Estimates, from a fitted model

# ML-estimated atomic volume [Å³]; ML-estimated formation enthalpy [eV per atom]; ML-estimated Debye temperature [K]; ML-estimated highest zone-centre phonon frequency [cm⁻¹]
BiBa<sub>2</sub>Cu<sub>2.94</sub>Zn<sub>0.06</sub>O<sub>6.1</sub>, 15.6 -1.66 301 616
Pd3 Sn7, 21 -0.44 216 175
Cl4 Cs2 O2 Sn1, 29 -1.62 131 800
Ce1 Ge1 Ni4, 14.4 -0.50 335 292
Cs2 H12 O1 Ti3, 13.1 -0.49 272 2027
Tm<sub>0.1</sub>Cu<sub>0.9</sub>P<sub>4</sub>H<sub>8</sub>O<sub>5</sub>, 11.4 -0.96 305 2738
H4C2PbSClO3, 13.0 -0.75 234 3226
Hg<sub>2</sub>H<sub>6</sub>C<sub>6</sub>N<sub>9</sub>Br (Pnma), 14.1 0.27 167 3492
Bi2 Cu1 Rb1 Se4, 28 -0.54 175 188
Ga1 S6 Sm3, 23 -2.01 291 367
CaH4Al2SO8, 9.3 -2.24 606 2526
B4 Cu1 Dy2 O10, 9.6 -2.93 581 1320
LuAlF6, 14.3 -4.13 399 695
FeH3.9C7S2F0.1N3O2, 13.9 -0.15 265 3233
PMgZn<sub>0.8</sub>Mn<sub>0.2</sub>, 18.3 -0.56 358 366
As2 K2 Ni1 O7 (C2/c), 15.1 -1.73 345 928
Na3Sn2As3S12, 24 -0.58 218 414
As1 Ho1 O3, 13.7 -2.74 346 756
InEu6Se3H6Br4, 22 -1.52 204 862
Ni3BrF9, 12.6 -1.79 345 604
Cr1 Fe2 O6 (P-1), 12.4 -1.64 424 964
BaMg2Rh, 26 -0.32 203 272
Fe5 O10 Tb1 Zn1, 11.1 -2.09 521 710
Al<sub>3</sub>Nd<sub>3</sub>H<sub>9</sub>C<sub>3</sub>NO<sub>14</sub>, 10.5 -2.09 432 2975
Cu4H6Se4O15, 11.3 -0.94 330 1972
LaCrO4, 14.2 -2.82 390 869
BaH<sub>8</sub>C<sub>3</sub>Se<sub>2</sub>O<sub>6</sub>, 12.1 -1.00 236 3113
Sb10 Si7 Sr1, 28 -0.08 219 400
K2 O7 Sb4, 19.2 -1.64 218 682
Lu1 Mo2 O8 Rb1, 16.7 -2.50 251 964
B1 Mg1 Rh3, 13.0 -0.44 376 548
Gd1 O6 P3 Rb1, 15.7 -2.67 327 1117